Estimates from a network trained on simulations for possibly hypothetical materials (not calculations):

formula, functional, remark, result
Lu0.7Tb0.3O1.5/SiGe, ML-r2SCAN with hybrid band edges, a learned potential made the glass; this method failed a lab check; 4f levels left out, conduction-band offset ΔEc (Lu0.7Tb0.3O1.5 relative to SiGe) 2.1 eV
amorphous Ga0.8Si0.2O0.97N0.42 on monolayer WSe2, ML-r2SCAN with hybrid band edges, a learned potential made the glass; this method failed a lab check, conduction-band offset ΔEc (Ga0.8Si0.2O0.97N0.42 relative to WSe2) -0.2 eV